Surrogate-model predictions

- Pnma GeSe(100) on Pnma Sb2S3(100): ML-r²SCAN+rVV10 separation work 0.27 J/m²
- rhombohedral InF₃(101̄4) covered by SiO₂(001) [P4₁2₁2]: ML-r²SCAN+rVV10 separation work 2.36 J/m²
- fluorite CaF₂(111) covered by rhombohedral NiTiO₃(0001): ML-r²SCAN+rVV10 separation work 0.78 J/m²
- Rh(001)/C40-structured TaSi₂(0001): ML-r²SCAN+rVV10 (remark: this method has passed no lab check, and failed one on pairs that react) ideal work of separation (W_sep) 5.5 J/m²
- hexagonal AgCoO₂(0001) covered by rhombohedral Ga₂O₃(0001): ML-r²SCAN+rVV10 separation work 1.43 J/m²
- Pm-3m NbRh3(110) on Pna21 MgGeN2(010): ML-r²SCAN+rVV10 (remark: this method failed a lab check: work of separation) separation work 2.8 J/m²
- tetragonal Ba₂HfS₄(001) covered by trigonal La₂O₂S(0001): ML-r²SCAN+rVV10 separation work 0.68 J/m²
- cubic CdSe(111)A covered by cubic LaNi₂(111): ML-r²SCAN+rVV10 (remark: this method failed a lab check: work of separation) separation work 1.84 J/m²